Task: estimate the ML-r²SCAN with HSE06's shift result for non-crystalline As3Sb44S53 (at.%) (remark: a learned potential made the glass; this method failed a lab check).
Answer: predicted Tauc gap 1.38 eV

Q: What does ML-r²SCAN with HSE06's shift give for non-crystalline Sb31P4Se65 (at.%) (remark: a learned potential made the glass; this method failed a lab check)?
A: The predicted Tauc gap is 1.25 eV.

Task: estimate the ML-r²SCAN with HSE06's shift result for non-crystalline Ge22Si17Sb44Te17 (at.%) (remark: a learned potential made the glass; this method failed a lab check).
Answer: predicted Tauc gap 0.30 eV

Q: What does ML-r²SCAN with HSE06's shift give for non-crystalline GeO2–In2O3–SnO2–ZnO (58.4 mol% GeO2, 12.4 mol% In2O3, 18 mol% SnO2, 11.2 mol% ZnO) (remark: a learned potential made the glass; this method failed a lab check)?
A: The predicted Tauc gap is 3.00 eV.

Task: estimate the ML-r²SCAN with HSE06's shift result for non-crystalline Si0.79Ge0.21O0.63N0.91 (remark: a learned potential made the glass; this method failed a lab check).
Answer: predicted Tauc gap 4.31 eV

Task: estimate the ML-r²SCAN with HSE06's shift result for amorphous Nb50Zr26Mo24 oxide (remark: a learned potential made the glass; this method failed a lab check).
Answer: predicted Tauc gap 4.07 eV

Q: What does ML-r²SCAN with HSE06's shift give for non-crystalline SnO2–ZrO2–Nb2O5 (46.5 mol% SnO2, 45.4 mol% ZrO2, 8.1 mol% Nb2O5) (remark: a learned potential made the glass; this method failed a lab check)?
A: The predicted Tauc gap is 4.00 eV.

Task: estimate the ML-r²SCAN with HSE06's shift result for non-crystalline Ge30Sb33Te29Se8 (at.%) (remark: a learned potential made the glass; this method failed a lab check).
Answer: predicted Tauc gap 0.35 eV

Q: What does ML-r²SCAN with HSE06's shift give for amorphous Zr49La26Hf25 oxide (remark: a learned potential made the glass; this method failed a lab check)?
A: The predicted Tauc gap is 5.24 eV.

Task: estimate the ML-r²SCAN with HSE06's shift result for non-crystalline ZrO2–Ta2O5 (85.7 mol% ZrO2, 14.3 mol% Ta2O5) (remark: a learned potential made the glass; this method failed a lab check).
Answer: predicted Tauc gap 4.88 eV

Task: estimate the ML-r²SCAN with HSE06's shift result for non-crystalline As29Sb24Te30S17 (at.%) (remark: a learned potential made the glass; this method failed a lab check).
Answer: predicted Tauc gap 0.80 eV

Task: estimate the ML-r²SCAN with HSE06's shift result for non-crystalline Si0.54Y0.46O0.74N0.69 (remark: a learned potential made the glass; this method failed a lab check).
Answer: predicted Tauc gap 4.30 eV

Task: estimate the ML-r²SCAN with HSE06's shift result for non-crystalline Si0.58Al0.33Sr0.09O0.97N0.52 (remark: a learned potential made the glass; this method failed a lab check).
Answer: predicted Tauc gap 5.29 eV

Task: estimate the ML-r²SCAN with HSE06's shift result for non-crystalline TeO2–La2O3–Al2O3 (88.3 mol% TeO2, 9.5 mol% La2O3, 2.2 mol% Al2O3) (remark: a learned potential made the glass; this method failed a lab check).
Answer: predicted Tauc gap 3.70 eV

Q: What does ML-r²SCAN with HSE06's shift give for amorphous Sn59Hf29Ge12 oxide (remark: a learned potential made the glass; this method failed a lab check)?
A: The predicted Tauc gap is 3.15 eV.

Q: What does ML-r²SCAN with HSE06's shift give for amorphous Zn oxynitride with 43% N (remark: a learned potential made the glass; this method failed a lab check)?
A: The predicted Tauc gap is 1.82 eV.

Task: estimate the ML-r²SCAN with HSE06's shift result for non-crystalline Ba26Lu23Se51 (at.%) (remark: a learned potential made the glass; this method failed a lab check).
Answer: predicted Tauc gap 2.66 eV

Task: estimate the ML-r²SCAN with HSE06's shift result for non-crystalline HfO2–Ta2O5–La2O3 (82.4 mol% HfO2, 12.4 mol% Ta2O5, 5.3 mol% La2O3) (remark: a learned potential made the glass; this method failed a lab check).
Answer: predicted Tauc gap 5.05 eV

Q: What does ML-r²SCAN with HSE06's shift give for amorphous Y68Ti32 oxide (remark: a learned potential made the glass; this method failed a lab check)?
A: The predicted Tauc gap is 4.55 eV.

Task: estimate the ML-r²SCAN with HSE06's shift result for non-crystalline TeO2–Ta2O5–Bi2O3 (83 mol% TeO2, 14 mol% Ta2O5, 2.9 mol% Bi2O3) (remark: a learned potential made the glass; this method failed a lab check).
Answer: predicted Tauc gap 3.69 eV

Q: What does ML-r²SCAN with HSE06's shift give for amorphous Te30Si28Ta25C17 oxide (remark: a learned potential made the glass; this method failed a lab check)?
A: The predicted Tauc gap is 4.20 eV.

Q: What does ML-r²SCAN with HSE06's shift give for amorphous Si94Mo6 oxide (remark: a learned potential made the glass; this method failed a lab check)?
A: The predicted Tauc gap is 5.34 eV.

Task: estimate the ML-r²SCAN with HSE06's shift result for non-crystalline SrO–TiO2–Al2O3–SiO2 (69.8 mol% SrO, 14.8 mol% TiO2, 5.8 mol% Al2O3, 9.5 mol% SiO2) (remark: a learned potential made the glass; this method failed a lab check).
Answer: predicted Tauc gap 4.71 eV

Task: estimate the ML-r²SCAN with HSE06's shift result for non-crystalline Sn31Se69 (at.%) (remark: a learned potential made the glass; this method failed a lab check).
Answer: predicted Tauc gap 1.04 eV

Q: What does ML-r²SCAN with HSE06's shift give for amorphous Hf47Ti22Al20Si11 oxide (remark: a learned potential made the glass; this method failed a lab check)?
A: The predicted Tauc gap is 4.36 eV.

Q: What does ML-r²SCAN with HSE06's shift give for non-crystalline TeO2–Ta2O5 (77.3 mol% TeO2, 22.7 mol% Ta2O5) (remark: a learned potential made the glass; this method failed a lab check)?
A: The predicted Tauc gap is 3.78 eV.

Q: What does ML-r²SCAN with HSE06's shift give for non-crystalline Si29Te54S17 (at.%) (remark: a learned potential made the glass; this method failed a lab check)?
A: The predicted Tauc gap is 1.26 eV.

Q: What does ML-r²SCAN with HSE06's shift give for non-crystalline Al5As62Te33 (at.%) (remark: a learned potential made the glass; this method failed a lab check)?
A: The predicted Tauc gap is 0.71 eV.

Task: estimate the ML-r²SCAN with HSE06's shift result for non-crystalline ZrO2–La2O3–HfO2 (42.2 mol% ZrO2, 20.5 mol% La2O3, 37.3 mol% HfO2) (remark: a learned potential made the glass; this method failed a lab check).
Answer: predicted Tauc gap 5.29 eV

Q: What does ML-r²SCAN with HSE06's shift give for amorphous As28Si23Te49 (remark: a learned potential made the glass; this method failed a lab check)?
A: The predicted Tauc gap is 0.98 eV.

Task: estimate the ML-r²SCAN with HSE06's shift result for non-crystalline HfO2–Sc2O3–SiO2–Al2O3 (79.6 mol% HfO2, 6.6 mol% Sc2O3, 9.9 mol% SiO2, 3.9 mol% Al2O3) (remark: a learned potential made the glass; this method failed a lab check).
Answer: predicted Tauc gap 5.59 eV

Task: estimate the ML-r²SCAN with HSE06's shift result for non-crystalline Al2O3–TiO2–HfO2 (56.2 mol% Al2O3, 26.6 mol% TiO2, 17.2 mol% HfO2) (remark: a learned potential made the glass; this method failed a lab check).
Answer: predicted Tauc gap 4.39 eV